largely disordered LaTa/a-SiO₂ stack by ML-r²SCAN (remark: a learned potential made the glass; this method failed a lab check) -> effective work function 3.02 eV
Os₃Sc/a-ZrO₂ stack by ML-r²SCAN (remark: a learned potential made the glass; this method failed a lab check) -> effective work function 3.94 eV